These calculated values have been blurred a little, so none is exact

Crystal & Case & Functional & Transition level above valence band (+1/0) [eV] \\
\hline
Si & cobalt interstitial defect ($\mathrm{Co_{i}}$) & approximate DFT-HSE06 & 1.31 \\